compound & functional & remark & CBO (second layer relative to the first layer) [eV] \\
\hline
Ga$_{0.625}$In$_{0.375}$As/Al$_{0.4375}$In$_{0.5625}$P heterostructure (substrate: GaAs(001)) & ML-HSE06 + spin-orbit coupling & this method failed a lab check & 0.5 \\
Ge$_{0.53125}$Si$_{0.46875}$/Sn$_{0.09375}$Ge$_{0.90625}$ heterostructure (substrate: Ge(110)) & ML-HSE06 + spin-orbit coupling & this method failed a lab check & 0.0 \\
Ge$_{0.34375}$Si$_{0.65625}$/Si$_{0.34375}$Ge$_{0.625}$Sn$_{0.03125}$ heterostructure (substrate: Si$_{0.75}$Ge$_{0.25}$(001)) & ML-HSE06 + spin-orbit coupling & this method failed a lab check & 0.1 \\
AlAs0.1875P0.8125/In0.8125Al0.1875P on GaP(001) & ML-HSE06 + spin-orbit coupling & this method failed a lab check & 0.2 \\
In$_{0.5}$Ga$_{0.5}$As$_{0.0625}$Sb$_{0.9375}$/Al$_{0.5}$In$_{0.5}$P heterostructure (substrate: GaAs(110)) & ML-HSE06 + spin-orbit coupling & this method failed a lab check & 0.5 \\
Ga$_{0.625}$In$_{0.375}$As/In$_{0.0625}$Al$_{0.8125}$Ga$_{0.125}$As heterostructure (substrate: In$_{0.25}$Al$_{0.75}$As(001)) & ML-HSE06 + spin-orbit coupling & this method failed a lab check & 0.6 \\
InAs/AlSb$_{0.9375}$As$_{0.0625}$ heterostructure (substrate: GaSb(001)) & ML-HSE06 + spin-orbit coupling & this method failed a lab check & 1.4 \\
In0.5Al0.1875Ga0.3125As/AlAs on In0.75Al0.25As(001) & ML-HSE06 + spin-orbit coupling & this method failed a lab check & 0.5 \\
In0.125Ga0.875P/ZnS on GaAs(001) & ML-HSE06 + spin-orbit coupling & this method failed a lab check & 0.0 \\
In$_{0.625}$Al$_{0.0625}$Ga$_{0.3125}$As/Ge heterostructure (substrate: GaAs(110)) & ML-HSE06 + spin-orbit coupling & this method failed a lab check & 0.3 \\
GaAs0.125P0.5625Sb0.3125/ZnS0.1875Se0.8125 on Zn0.6875Cd0.3125S(001) & ML-HSE06 + spin-orbit coupling & this method failed a lab check & -0.1 \\
Zn$_{0.125}$Cd$_{0.4375}$Mg$_{0.4375}$S/Ga$_{0.75}$Al$_{0.25}$As heterostructure (substrate: GaAs(110)) & ML-HSE06 + spin-orbit coupling & this method failed a lab check & 0.3 \\
AlSb/Ga$_{0.375}$In$_{0.625}$P heterostructure (substrate: InAs(001)) & ML-HSE06 + spin-orbit coupling & this method failed a lab check & -0.9 \\
Ga$_{0.25}$In$_{0.75}$As/In$_{0.0625}$Al$_{0.3125}$Ga$_{0.625}$As heterostructure (substrate: GaAs(001)) & ML-HSE06 + spin-orbit coupling & this method failed a lab check & 0.7 \\
In$_{0.1875}$Al$_{0.375}$Ga$_{0.4375}$N/Ga$_{0.5625}$Al$_{0.4375}$N heterostructure (substrate: AlN(0001)) & ML-HSE06 + spin-orbit coupling & this method failed a lab check & 0.7 \\
Si0.71875Ge0.28125/Ge0.90625Sn0.09375 on Si0.25Ge0.75(001) & ML-HSE06 + spin-orbit coupling & this method failed a lab check & 0.4 \\
In0.3125Al0.6875As0.75P0.25/InP on GaAs(001) & ML-HSE06 + spin-orbit coupling & this method failed a lab check & -0.4 \\
In0.75Al0.25P/In0.4375Al0.3125Ga0.25P on Ge(110) & ML-HSE06 + spin-orbit coupling & this method failed a lab check & 0.1 \\
Al0.1875Ga0.8125N/In0.1875Al0.8125N on Al0.1875Ga0.8125N(0001) & ML-HSE06 + spin-orbit coupling & this method failed a lab check & 0.1 \\
Ge/Ga$_{0.875}$In$_{0.125}$P heterostructure (substrate: GaAs(110)) & ML-HSE06 + spin-orbit coupling & this method failed a lab check & 0.2 \\
In$_{0.25}$Ga$_{0.75}$As$_{0.1875}$Sb$_{0.8125}$/In$_{0.0625}$Ga$_{0.9375}$As$_{0.0625}$Sb$_{0.9375}$ heterostructure (substrate: In$_{0.1875}$Ga$_{0.8125}$Sb(001)) & ML-HSE06 + spin-orbit coupling & this method failed a lab check & 0.1 \\
Hg$_{0.1875}$Cd$_{0.8125}$S$_{0.75}$Te$_{0.25}$/In$_{0.1875}$Al$_{0.3125}$Ga$_{0.5}$As$_{0.8125}$P$_{0.1875}$ heterostructure (substrate: InP$_{0.5625}$Sb$_{0.4375}$(110)) & ML-HSE06 + spin-orbit coupling & this method failed a lab check & 0.1 \\
Al0.9375Ga0.0625Sb/In0.3125Ga0.6875As0.4375Sb0.5625 on InP(001) & ML-HSE06 + spin-orbit coupling & this method failed a lab check & -0.5 \\
In0.75Ga0.25P/ZnSe0.8125Te0.1875 on In0.375Ga0.625As(001) & ML-HSE06 + spin-orbit coupling & this method failed a lab check & 0.3 \\
MgSe$_{0.6875}$S$_{0.3125}$/Al$_{0.625}$Ga$_{0.375}$As$_{0.375}$Sb$_{0.625}$ heterostructure (substrate: Al$_{0.9375}$Ga$_{0.0625}$As(001)) & ML-HSE06 + spin-orbit coupling & this method failed a lab check & 0.0 \\
AlP$_{0.4375}$As$_{0.5625}$/Mg$_{0.25}$Zn$_{0.75}$Se heterostructure (substrate: Si(001)) & ML-HSE06 + spin-orbit coupling & this method failed a lab check & 0.1 \\
In$_{0.125}$Al$_{0.5}$Ga$_{0.375}$As/Al$_{0.6875}$In$_{0.3125}$P heterostructure (substrate: AlAs$_{0.9375}$Sb$_{0.0625}$(001)) & ML-HSE06 + spin-orbit coupling & this method failed a lab check & -0.3 \\
Ga$_{0.6875}$In$_{0.3125}$P/In$_{0.1875}$Al$_{0.75}$Ga$_{0.0625}$As$_{0.9375}$Sb$_{0.0625}$ heterostructure (substrate: GaAs$_{0.8125}$Sb$_{0.1875}$(001)) & ML-HSE06 + spin-orbit coupling & this method failed a lab check & 0.1 \\
Hg0.375Zn0.5Cd0.125Te/Cd0.6875Mg0.3125S0.1875Te0.8125 on CdTe(110) & ML-HSE06 + spin-orbit coupling & this method failed a lab check & 0.4 \\
In0.625Al0.125Ga0.25As0.125P0.875/InAs on In0.625Al0.375As(001) & ML-HSE06 + spin-orbit coupling & this method failed a lab check & -0.6 \\
Ga$_{0.375}$Al$_{0.625}$As/InP heterostructure (substrate: GaAs(001)) & ML-HSE06 + spin-orbit coupling & this method failed a lab check & -0.5 \\
In$_{0.1875}$Al$_{0.8125}$As$_{0.875}$Sb$_{0.125}$/Cd$_{0.4375}$Hg$_{0.5625}$S heterostructure (substrate: InP(001)) & ML-HSE06 + spin-orbit coupling & this method failed a lab check & -1.3 \\